Surrogate-model predictions

At the surrogate DFT-HSE06 level, Si on N's site next to interstitial Li in beta-Si3N4 [P63/m] shows an association energy (neutral pair from neutral constituents, isolated defects minus complex) of 3.48 eV. According to ML-DFT-HSE06, substitutional carbon on the oxygen site next to substitutional silver on the hafnium site in m-HfO$_{2}$ (remark: shallow levels aren't counted) has a (4+/3+) level relative to the valence band maximum of 1.25 eV. According to ML-predicted DFT-HSE06, Pd on Si's site next to interstitial Li in 4H-SiC [P63mc] has an association energy (E$_{F}$ at the VBM, isolated defects minus complex) of 0.23 eV. At the ML-DFT-HSE06 level, interstitial oxygen next to substitutional lanthanum on the gallium site in beta-Ga$_{2}$O$_{3}$ [C2/m] shows an association energy (neutral pair from neutral constituents, isolated defects minus complex) of 0.44 eV.